# Machine-learning estimates for possibly hypothetical materials

amorphous Zr0.76Si0.24OxNy (N/(N+O) = 0.28); ML-r²SCAN+rVV10 (remark: a learned potential made the glass); formation energy: -2.9 eV/atom
amorphous boron aluminum phosphorus silicon oxide (Al/(B+Al+P+Si) = 0.33, P/(B+Al+P+Si) = 0.14, Si/(B+Al+P+Si) = 0.08); ML-r²SCAN+rVV10 (remark: a learned potential made the glass); formation energy: -2.7 eV/atom
amorphous In0.54Hf0.46O1.73; ML-r²SCAN+rVV10 (remark: a learned potential made the glass); formation energy: -2.7 eV/atom
amorphous Si0.63Y0.37OxNy (N/(N+O) = 0.5); ML-r²SCAN+rVV10 (remark: a learned potential made the glass); formation energy: -2.3 eV/atom